Within ML-r2SCAN shifted to the HSE06 gap, Na$_3$Tl(TiO$_3$)$_2$ [P$\bar{3}$] is found to have a Abbe number of 21.7.
Cs$_2$TcCl$_2$F$_4$ [C2/m] was studied in ML-r2SCAN+rVV10 shifted to the HSE06 gap, where its Abbe number equals 38.3.
Ra$_3$MgBr$_8$ [R$\bar{3}$m] was studied in ML-r2SCAN+rVV10 shifted to the HSE06 gap, where its Abbe number equals 35.4.
Within ML-r2SCAN+rVV10 shifted to the HSE06 gap, CeScH$_2$Br$_4$ [P$\bar{6}$m2] is found to have a Abbe number of 27.6.
Within ML-r2SCAN+U shifted to the HSE06 gap, Ni3(PO4)2 [P-1] is found to have a Abbe number of 47.3.
ameghinite (NaB$_3$O$_3$(OH)$_4$) was studied in ML-r2SCAN shifted to the HSE06 gap, where its Abbe number equals 89.
Within ML-r2SCAN+rVV10 shifted to the HSE06 gap, C$_4$H$_9$CaCl$_3$F$_2$O [P2$_1$/c] is found to have a Abbe number of 63.
Sn$_{28}$H$_{32}$Br$_2$ZnN$_8$O$_2$ [P$\bar{1}$] was studied in ML-r2SCAN+rVV10 shifted to the HSE06 gap, where its Abbe number equals 6.8.
Within ML-r2SCAN shifted to the HSE06 gap, K7Th6F31 [R3] is found to have a Abbe number of 91.
Within ML-r2SCAN+rVV10 shifted to the HSE06 gap, Rb$_2$Bi$_2$Al$_2$Se$_3$Cl$_8$ [P$\bar{6}$2c] is found to have a Abbe number of 9.0.
Ca$_2$VAsO$_6$ [P2$_1$/m] was studied in ML-r2SCAN+U shifted to the HSE06 gap, where its Abbe number equals 14.8.
IrPmSbO6 [P-1] was studied in ML-r2SCAN+U shifted to the HSE06 gap, where its Abbe number equals 11.4.
Within ML-r2SCAN shifted to the HSE06 gap, SrAgP$_3$O$_9$ [P$\bar{1}$] is found to have a Abbe number of 77.
Mg2TaTe2(BTe3) [P6322] was studied in ML-r2SCAN+U shifted to the HSE06 gap, where its Abbe number equals 8.0.
MgMn$_3$Se$_4$ [P$\bar{4}$m2] was studied in ML-r2SCAN+rVV10 shifted to the HSE06 gap, where its Abbe number equals 13.0.
Ca$_2$SnO$_4$ (calcium orthostannate) [C2/c] was studied in ML-r2SCAN shifted to the HSE06 gap, where its Abbe number equals 39.6.
MgNiF$_6$ [R$\bar{3}$m] was studied in ML-r2SCAN+U shifted to the HSE06 gap, where its Abbe number equals 16.0.
Within ML-r2SCAN shifted to the HSE06 gap, Li2AgP4O12 [P-1] is found to have a Abbe number of 14.8.
LiSi6N4 [Cc] was studied in ML-r2SCAN shifted to the HSE06 gap, where its Abbe number equals 11.0.
BaHgBrF$_2$ [P321] was studied in ML-r2SCAN+rVV10 shifted to the HSE06 gap, where its Abbe number equals 16.9.
Within ML-r2SCAN shifted to the HSE06 gap, Sc$_2$CrSn$_4$O$_{12}$ [P$\bar{1}$] is found to have a Abbe number of 23.6.
Within ML-r2SCAN+rVV10 shifted to the HSE06 gap, As$_2$H$_{16}$C$_{17}$S$_4$N$_4$ [P6$_2$22] is found to have a Abbe number of 14.8.
Within ML-r2SCAN+rVV10 shifted to the HSE06 gap, Co$_{10}$H$_{22}$N$_2$O [C2/c] is found to have a Abbe number of 9.0.
SrEuH$_{12}$Br$_4$N$_4$ [P1] was studied in ML-r2SCAN+rVV10 shifted to the HSE06 gap, where its Abbe number equals 27.0.